# Machine-learning estimates for possibly hypothetical materials (not calculations)

formula  space group  system  theory  remark  result
amorphous Ga55La32Y13 oxynitride with 40% N  -  -  an ML model of a learned potential  -  density ρ 5.21 g/cc
cubic Ni4TiGeO8  F-43m  -  ML-r2SCAN+U+rVV10  -  shear modulus G 83 GPa
(102)-oriented orthorhombic FeGeO surface  Amm2  -  ML-DFT (r2SCAN)  -  DFT-r2SCAN adsorption energy of atomic fluorine -1.19 eV
cubic LiCaP  F-43m  -  ML-DFT (r2SCAN)  -  r2SCAN high-frequency relative permittivity 5.96
LuCr2Si2Fe  P4/mmm  (102) surface  ML-DFT (r2SCAN)  -  WF 4.10 eV
cubic Rb2KAlH6  Fm-3m  -  ML-DFT (r2SCAN)  -  formation energy per atom -0.30 eV per atom
cubic Fr2RbMoF6  Fm-3m  for T = 300 K  ML-r2SCAN+U  -  isotope-pure lattice thermal conductivity (LTC) 0.82 W/mK
H solute in Ag at 750 K  -  -  ML-DFT (r2SCAN)  -  ΔG_seg at grain boundaries 0.01 eV
Fe(110) on Ni2Si(100) (Co2Si structure)  -  -  ML-r2SCAN+rVV10  this method failed a lab check  interfacial work of separation 4.14 J/m²
tetragonal FeV3C2P2  P4/mmm  -  ML-DFT (r2SCAN)  -  plasma frequency 3.38 eV
orthorhombic Zn2AlO2N  Cmc21  Li_{Zn} defect  ML-hybrid DFT (HSE06)  further charges may be stable  E(-1/0) - E_VBM 1.31 eV
RuCo2Ga4Sb  P-4n2  (001) surface  ML-DFT (r2SCAN)  -  WF 4.60 eV
monoclinic ZnWO4·K2O  C2/c  -  ML-DFT (r2SCAN)  -  static k value 7.4
Y12Te9Se3N4  Imm2  -  ML-r2SCAN+rVV10  -  estimated energy band gap 0.81 eV
bilayer Bi2Te3  -  -  ML-r2SCAN+rVV10  this method failed a lab check  work of adhesion 0.301 J/m²
LaAl12Si  Fm-3c  -  ML-DFT (r2SCAN)  -  bulk elastic modulus 82 GPa
I41/amd ScPO4(100) on Pnma YAlO3(100)  -  -  ML-r2SCAN+rVV10 with HSE06 band edges  -  valence band offset (ScPO4 relative to YAlO3) -0.40 eV
Na2Y2PaS6  C2/m  -  ML-r2SCAN+rVV10  -  bulk elastic modulus 42.6 GPa
hexagonal chromium (Cr)  P63/mmc  isolated Rh impurity  ML-DFT (r2SCAN)  -  solution energy E_sol (elemental solute reference) -0.17 eV
C16H11ClN2OS2  P-1  -  ML-r2SCAN+rVV10  -  estimated energy band gap 2.41 eV
NiSi2(111) contact to single-layer SnSe2  -  -  ML-r2SCAN+rVV10  -  work per unit area to rigidly separate the interface 0.91 J/m²
RhMo2O6  P42/mnm  (101) surface  ML-DFT (r2SCAN)  -  WF 5.34 eV
Zr3RhO7  Ama2  -  ML-r2SCAN+U  -  static k value 28.4
amorphous Al70La23Si5Ti2 oxide  -  -  an ML model of a learned potential  -  density ρ 3.88 g/cc
bilayer HfTeSe  -  -  ML-r2SCAN+rVV10  this method failed a lab check  work of adhesion 0.287 J/m²
monoclinic strontium manganese pyrophosphate (SrMnP2O7)  P21/c  -  ML-hybrid DFT (HSE06)  -  estimated energy band gap 5.49 eV
hexagonal CaLa11Al2B2Pd8  P6/mmm  -  ML-DFT (r2SCAN)  -  bulk elastic modulus 59 GPa
LaMg2(100)/InS(100) junction  -  -  ML-r2SCAN+rVV10  this method failed a lab check  interfacial work of separation 2.05 J/m²
PbLu2S2  I4/mmm  (001) surface  ML-DFT (r2SCAN)  -  surface energy per unit area 0.69 J/m²
cubic HgCd3Se4  P-43m  (Cd_Hg + Hg_Cd) defect complex, charge: 0  ML-r2SCAN+rVV10  -  antisite pair formation energy (nearby sites) 0.00 eV
rhombohedral gallium(III) telluride (Ga2Te3)  R-3m  (0001) surface  an ML model of the study of adsorption in HSE06+D4 (starting from r2SCAN's structures)  -  F adsorption energy (HSE06+D4) 0.83 eV
Nb3Hf on amorphous ZrO2  -  -  ML-DFT (r2SCAN)  a learned potential made the glass  unrelaxed W_ad 3.68 J/m²